Estimated by a model fitted to DFT

Crystal, Method, Remark, Work of separation [J/m²]
film of P63/mmc ruthenium(10-11) on P6/mmm aluminum diboride (10-11), surrogate r²SCAN+rVV10, -, 4.24
I4/mmm Y2BiO2(101) on P-6m2 MoP(10-11), surrogate r²SCAN+rVV10, -, 1.66
film of I4/mcm dizirconium silicide (001) on I-42d silver indium telluride (001), surrogate r²SCAN+rVV10, this method failed a lab check: work of separation, 2.5
film of P212121 BeO2H2(001) on P-3m1 hafnium diselenide (0001), surrogate r²SCAN+rVV10, -, 0.24
P63/mmc Tl(10-10) on P4/nmm InBi(001), surrogate r²SCAN+rVV10, -, 0.6
indium(101) deposited on rhenium diboride (11−20) (rhenium diboride type), surrogate r²SCAN+rVV10, "this method has passed no lab check, and failed one on pairs that react", 2.57
aluminum(001) deposited on hafnium monosilicide (210) (FeB type), surrogate r²SCAN+rVV10, "this method has passed no lab check, and failed one on pairs that react", 2.33
Im-3m Na(110) on Pm-3m ThRh3(111), surrogate r²SCAN+rVV10, -, 1.4
film of R-3c nickel carbide (10-14) on Fm-3m rhodium(111), surrogate r²SCAN+rVV10, -, 4.18
film of Im-3m vanadium(100) on P63/mmc molybdenum disulfide (0001), surrogate r²SCAN+rVV10, this method failed a lab check: work of separation, 2.35
Fm-3m Co2MnAl(111) on Fddd TiSi2(001), surrogate r²SCAN+rVV10, -, 4.33
film of F-43m copper(I) iodide (110) on Fd-3m zinc gallate (110), surrogate r²SCAN+rVV10, -, 0.79
film of I-42m copper cadmium germanium selenide (001) on Cmc21 strontium pyroniobate (010), surrogate r²SCAN+rVV10, -, 0.46
film of P-6m2 zirconium monotelluride (10-10) on P6/mmm LaZn5(10-10), surrogate r²SCAN+rVV10, -, 1.39
I41md NbP(001) on I4/mcm Mo5Si3(100), surrogate r²SCAN+rVV10, -, 4.57
film of Fm-3m potassium hexachloropalladate(IV) (111) on Pnma calcium hydride (001), surrogate r²SCAN+rVV10, -, 0.85